Output of a DFT surrogate for materials that may not exist (not first-principles results)

ML-r²SCAN gives Sr₅ZnO₆ (space group P1) (remark: without LO-TO splitting) a highest-frequency Γ mode without LO–TO splitting of 517 cm^-1.
ML-HSE06 with spin–orbit coupling predicts that the Mg₀.₈₁₂₅Zn₀.₁₈₇₅S–In₀.₆₂₅Ga₀.₃₇₅As₀.₉₃₇₅Sb₀.₀₆₂₅ heterointerface on a (001) InP substrate (remark: this method failed a lab check) has an electron barrier from the first layer into the second layer of -1.12 eV.
ML-r²SCAN predicts that amorphous Ge52Ta30La18 oxynitride with 35% N (remark: a learned potential made the glass) has a predicted E_gap (incl. tail states) of 2.75 eV.
ML-r²SCAN+rVV10 predicts that BiSnAu (space group R3̄m) has an enthalpy of formation of -0.02 eV atom⁻¹.